# Machine-learning estimates (not calculations)

According to ML-r²SCAN, Fe13Rh2 (space group P-1, no. 2) has an estimated E_gap of 0.0 eV.